According to ML-r2SCAN, Cl₅La₃O₄Ti [No. 62] (at 300 K) has a kL (no isotope scattering) of 1.6 W/mK.

According to ML-r2SCAN+U, KCdAl₂(AsO₄)₃·2H₂O [No. 15] (at 300 K) has a kL (no isotope scattering) of 2.0 W/mK.

According to ML-r2SCAN+U, MnPRbS₄ [No. 63] (at 300 K) has a kL (no isotope scattering) of 1.0 W/mK.

According to ML-r2SCAN, cesium nitrate (CsNO₃) [No. 114] (temperature: 300) has an isotropic average of the lattice thermal conductivity tensor at 300 K without isotopic disorder (phonon Boltzmann equation, r2SCAN meta-GGA) of 0.7 W/mK.

At the ML-r2SCAN level, ordered AgGaTe₀.₅Se₁.₅ [No. 5] shows an isotropic average of the lattice thermal conductivity tensor at 300 K without isotopic disorder (phonon Boltzmann equation, r2SCAN meta-GGA) of 0.7 W/mK.

At the ML-r2SCAN+rVV10 level, bismuth tellurochloride (BiTeCl) [No. 156] shows an isotropic average of the lattice thermal conductivity tensor at 300 K without isotopic disorder (phonon Boltzmann equation, r2SCAN meta-GGA) of 2.5 W/mK.

According to ML-r2SCAN+rVV10, SiTe₄Tl₂ [No. 8] (temperature: 300) has an isotropic average of the lattice thermal conductivity tensor at 300 K without isotopic disorder (phonon Boltzmann equation, r2SCAN meta-GGA) of 0.28 W/mK.

According to ML-r2SCAN+rVV10, Ag2W5S12 [P2] (at 300 K) has a kL (no isotope scattering) of 6 W/mK.

At the ML-r2SCAN level, Cs₃Na₃Sn₂Zn [No. 164] (at 300 K) shows a kL (no isotope scattering) of 0.5 W/mK.

At the ML-r2SCAN level, Ba₉BrF₁₆O₉Pb₂Tl₃ [No. 62] (at 300 K) shows a kL (no isotope scattering) of 1.0 W/mK.

At the ML-r2SCAN+D4 level, GeB2TeS [I-42d] shows an isotropic average of the lattice thermal conductivity tensor at 300 K without isotopic disorder (phonon Boltzmann equation, r2SCAN meta-GGA) of 37 W/mK.

According to ML-r2SCAN+U, Al₃Ca₂Cr₃O₁₂Ra [No. 2] (at 300 K) has a kL (no isotope scattering) of 7 W/mK.

At the ML-r2SCAN level, Cl₃P₁₄ [No. 14] shows an isotropic average of the lattice thermal conductivity tensor at 300 K without isotopic disorder (phonon Boltzmann equation, r2SCAN meta-GGA) of 0.9 W/mK.

According to ML-r2SCAN, Mg₆O₈Ti [No. 225] (at 300 K) has a kL (no isotope scattering) of 13 W/mK.

At the ML-r2SCAN+rVV10 level, AuBr₂Cl₃Rb₆ [No. 84] shows an isotropic average of the lattice thermal conductivity tensor at 300 K without isotopic disorder (phonon Boltzmann equation, r2SCAN meta-GGA) of 0.7 W/mK.

According to ML-r2SCAN, CO₄Zr [No. 141] (at 300 K) has a kL (no isotope scattering) of 18 W/mK.

According to ML-r2SCAN, Cu₂MoO₅ [No. 15] has an isotropic average of the lattice thermal conductivity tensor at 300 K without isotopic disorder (phonon Boltzmann equation, r2SCAN meta-GGA) of 1.8 W/mK.

At the ML-r2SCAN level, potassium metatitanate (K₂TiO₃) [No. 63] (at 300 K) shows a kL (no isotope scattering) of 2.6 W/mK.

At the ML-r2SCAN level, La₉MoO₂₇Sn₆ [No. 1] (at 300 K) shows a kL (no isotope scattering) of 4 W/mK.

According to ML-r2SCAN, FeTa7O19 [P1] (temperature: 300) has an isotropic average of the lattice thermal conductivity tensor at 300 K without isotopic disorder (phonon Boltzmann equation, r2SCAN meta-GGA) of 4 W/mK.

At the ML-r2SCAN level, CaF₆Mn₂ [No. 162] (temperature: 300) shows an isotropic average of the lattice thermal conductivity tensor at 300 K without isotopic disorder (phonon Boltzmann equation, r2SCAN meta-GGA) of 4 W/mK.

At the ML-r2SCAN+rVV10 level, CH₇NO [No. 61] (at 300 K) shows a kL (no isotope scattering) of 2.1 W/mK.

At the ML-r2SCAN+rVV10 level, CoCu₂S₄Si [No. 83] shows an isotropic average of the lattice thermal conductivity tensor at 300 K without isotopic disorder (phonon Boltzmann equation, r2SCAN meta-GGA) of 6 W/mK.

At the ML-r2SCAN level, AgLi₁₉S₁₀ [No. 14] (at 300 K) shows a kL (no isotope scattering) of 1.5 W/mK.